Machine-learning estimates, not calculations

* fcc Co(110)/hexagonal NbN(10-11) stack: surrogate r2SCAN+rVV10 ideal work of separation 3.8 J m⁻²
* L12 ScRh3(110)/orthorhombic AlInN2(010) [wurtzite (10-10)] stack: surrogate r2SCAN+rVV10 (remark: this method failed a lab check: work of separation) ideal work of separation 3.1 J m⁻²